Compound  Space group  Case  Method  Remark  Result
Fddd BaAu2P4(001) on C2/c MgGeO3(110)  -  -  ML-r²SCAN+rVV10 with HSE06 band edges  -  valence band offset E_v(BaAu₂P₄) − E_v(MgGeO₃) 3.68 eV
Fe(110)/single-layer GeSe contact  -  -  ML-r²SCAN+rVV10  -  energy per unit area to separate the interface into unrelaxed slabs 3.29 J/m2
Zn₂RhO₄(101) surface  Imma  -  ML-r²SCAN  -  workfunction 4.34 eV
WN/InP(001) contact  -  -  ML-r²SCAN  -  energy per unit interface area -1.06 J/m2
NaCuPuS₃  Cmcm  copper-on-sodium antisite defect (Cu_Na)  ML-HSE  further charges may be stable  ε(+/0) − E_v 0.25 eV
NbWIr₆  P6̄m2  -  ML-r²SCAN  -  Drude plasma frequency 4.83 eV
Mn2MgSnS4  I-42m  -  ML-HSE  -  E_form -0.96 eV atom⁻¹
bcc molybdenum  -  dilute Ag impurity  ML-r²SCAN  -  enthalpy of dissolution of the solute from its elemental form 1.98 eV
CaAl₂/Ge(111) contact  -  -  ML-r²SCAN  -  energy per unit interface area 0.11 J/m2
Co₄IrPt₄  Cmmm  -  ML-r²SCAN  -  predicted bandgap energy 0.00 eV
Tl₄GeS₄  Cc  -  ML-r²SCAN  -  predicted bandgap energy 2.08 eV
monolayer GaSe on Ir(100)  -  -  ML-r²SCAN+rVV10 with HSE06 band edges  this method failed a lab check  φ_Bn 1.11 eV
antiperovskite Co₃ZnN(111) surface  -  -  ML-r²SCAN  -  workfunction 5.18 eV
In2HfS3  P21/m  -  ML-rev-vdW-DF2  -  predicted bandgap energy 0.00 eV
a-Zr₈₃Ir₁₄Si₃  -  -  ML-r²SCAN  a learned potential made the glass; the modulus is about 15% above a fully relaxed glass's  modulus of elasticity 77 GPa
Pt3Al  I4/mmm  (001) surface  ML-r²SCAN  -  workfunction 4.96 eV
InₓGa₁₋ₓP (x = 0.25)/GaP heterojunction on a (001) GaAs substrate  -  -  ML-HSE06 + spin-orbit coupling  this method failed a lab check  conduction band offset E_c(GaP) − E_c(In₀.₂₅Ga₀.₇₅P) -0.22 eV
Lu₂O₂(CN₂)  P3̄m1  -  ML-HSE  -  high-frequency relative permittivity 3.69
BiNbO₄ (bismuth orthoniobate)  P3₂  -  ML-r²SCAN  -  conduction-band effective mass 2.36 m0
Si0.8125Ge0.1875/Hg0.3125Zn0.6875S on Si0.875Ge0.125(110)  -  -  ML-HSE06 + spin-orbit coupling  this method failed a lab check  conduction band offset E_c(Hg₀.₃₁₂₅Zn₀.₆₈₇₅S) − E_c(Si₀.₈₁₂₅Ge₀.₁₈₇₅) -0.27 eV
VMn₃Ir₁₂(102) surface  P4/mmm  -  ML-r²SCAN  -  surface energy 2.83 J/m2
AgZnPdF6  C2/c  -  ML-r²SCAN  -  hole effective mass 3.5 m0
K2Ni2PtSe4  Fmmm  -  ML-r²SCAN+rVV10  -  predicted bandgap energy 0.66 eV
Mg₂In₃Cu₃Pd₄  Fm3̄m  -  ML-r²SCAN  -  shear modulus μ 31.4 GPa
K2TeSe4  C2/m  at 300 K  ML-r²SCAN+rVV10  -  lattice contribution to thermal conductivity in the isotopically pure limit 1.09 W/mK
Pt₇Au₂  P3̄1m  -  ML-r²SCAN+rVV10  -  compression modulus 254 GPa
perovskite yttrium orthochromite  -  -  ML-r²SCAN+U  -  conduction-band effective mass 1.41 m0
PdZrF6  R-3  -  ML-r²SCAN+U  -  shear modulus μ 16.2 GPa
Gd2S3O12  C2/c  -  ML-r²SCAN  -  hole effective mass 14.2 m0
Al(100)/single-layer SnSe₂ contact  -  -  ML-r²SCAN+rVV10 with HSE06 band edges  this method failed a lab check  φ_Bn 0.29 eV
Ba₄InC₂S  P4̄  -  ML-r²SCAN  -  compression modulus 29.9 GPa
glassy Se₈₄Sn₁₆  -  -  ML-r²SCAN with HSE06's shift  a learned potential made the glass; this method failed a lab check  predicted Tauc gap 1.31 eV